Machine-learning estimates, not calculations

Q: What does ML-predicted r2SCAN+rVV10 give for Pnma Co2Si(100) on P41212 TeO2(100) (remark: this method failed a lab check: work of separation)?
A: The work of separation is 1.75 J/m^2.

Task: estimate the ML-predicted r2SCAN+rVV10 result for Zr₅Ge₃ (101̄0) (P6₃/mcm) grown on YNiSb (110) (F4̄3m) (remark: this method failed a lab check: work of separation).
Answer: work of separation 2.78 J/m^2